Machine-learning estimates, not calculations

silicon, interstitial Cu next to interstitial Cu by estimated HSE06 → binding energy (positive if they attract) (Fermi level at the valence band's top) -0.21 eV
α-quartz SiO2, Na atom at an interstitial site beside a N atom at an interstitial site by estimated HSE06 (remark: shallow levels aren't counted) → +2/+1 level relative to the VBM 1.07 eV
α-Al2O3, Ag_int in charge state 0 by surrogate HSE06 → energy barrier for diffusion (excluding formation) 1.45 eV
4H-SiC, complex of F on the C site and S substituting for C by estimated HSE06 → binding energy at E_F = mid-gap 0.16 eV
rutile SnO2, Ca on Sn's site next to Nb on Sn's site by estimated HSE06 (remark: shallow levels aren't counted) → charge transition level (0/-1) below the conduction band minimum 1.99 eV
HfZrO4 (Pc), nearest-neighbor pair of Mn replacing a Hf atom and F on the O site, an ordered alloy by estimated HSE06 → binding energy of the pair in charge state -3 0.65 eV
monoclinic HfO2, Zr on Hf's site next to interstitial Cr by estimated HSE06 (remark: shallow levels aren't counted) → +2/+1 charge-state transition energy above the VBM 2.78 eV
cubic diamond (C), vacancy of C next to interstitial Cr by surrogate HSE06 → energy released by the reaction v_C(-1) + Cr_i(-1) → v_C–Cr_i(-2) 7.87 eV
IGZO (P2/m), vanadium interstitial next to B on the Ga site, modeled as an ordered alloy by ML-estimated HSE06 (remark: shallow levels aren't counted) → ε(+2/+1) − E$_{v}$ 2.51 eV
h-BN (P63/mmc), O in place of one N atom beside Cd replacing a B atom by surrogate HSE06 → fixed-charge binding energy for Cd_B(-1) + O_N(+1) → Cd_B–O_N(0) 3.1 eV
m-ZrO2, C on Zr's site next to interstitial Be by ML-HSE06 (remark: shallow levels aren't counted) → thermodynamic charge transition level (-3/-4) from the valence band 4.91 eV
zincite (ZnO), K_i defect paired with substitutional Cu on the Zn site at nearest-neighbour distance by surrogate HSE06 → pair binding energy (Cu_Zn(0) + K_i(+1) + e⁻ → Cu_Zn–K_i(0)) 0.87 eV
β-Ga2O3, substitutional Si on the O site immediately neighbouring substitutional Hf on the Ga site by ML-estimated HSE06 → binding energy of the +1 complex -0.25 eV
A-La2O3, Hf at a La site paired with Mo replacing a La atom by estimated HSE06 (remark: shallow levels aren't counted) → +2/+1 level relative to the VBM 3.84 eV
2H-AlN, iron in place of one aluminum atom next to lithium on the aluminum site by ML-predicted HSE06 (remark: shallow levels aren't counted) → -1/-2 level below the conduction band minimum 3.66 eV
bixbyite In2O3, S at a site normally held by O with Sb on the In sublattice as its nearest neighbour by ML-predicted HSE06 → stabilization energy of the pair in S_O(+2) + Sb_In(+2) → S_O–Sb_In(+4) -1.29 eV
hexagonal GaN, nearest-neighbour pair of Li at a site normally held by Ga and an extra N atom between lattice sites by surrogate HSE06 (remark: shallow levels aren't counted) → position of the +2/+1 level above the VBM 0.57 eV
zinc-blende CdTe, complex of As in place of one Te atom and substitutional Zr on the Cd sublattice by estimated HSE06 → binding energy of the complex formed via As_Te(-1) + Zr_Cd(+2) → As_Te–Zr_Cd(+1) 0.89 eV
CuAu-I ordered InGaAs2 (P-4m2, #115), interstitial chromium adjacent to interstitial vanadium, modeled as an ordered alloy by ML-HSE06 → binding energy (positive if they attract) (between neutral defects) 0.42 eV
quartz-type GeO2, C_i interstitial beside substitutional C on the O sublattice by surrogate HSE06 (remark: shallow levels aren't counted) → location of ε(+2/+1) above the valence band edge 2.19 eV
zinc-blende AlAs, Si(i) with charge 0 by ML-estimated HSE06 → migration barrier 1 eV
zinc-blende ZnSe, -2 state of Ge substituting Zn and migrating via a Zn vacancy by surrogate r2SCAN → migration barrier 1.59 eV
rhombohedral LaAlO3, single Na atom replacing Al and Fe at a site normally held by Al on neighbouring sites by ML-predicted HSE06 → neutral-state association energy 0.54 eV